Compound, Theory, Remark, W_sep [J/m^2]
CuZn(110) bonded to LaScO₃(100), ML-r2SCAN+rVV10, this method failed a lab check, 1.12
Cu₃Au(111) bonded to Nb₂C(011̄1), ML-r2SCAN+rVV10, this method failed a lab check, 3.13
Pb(111) bonded to HfN(110), ML-r2SCAN+rVV10, this method failed a lab check, 1.91
Ni(001) on RuSi(110) (caesium chloride structure), ML-r2SCAN+rVV10, this method failed a lab check, 4.39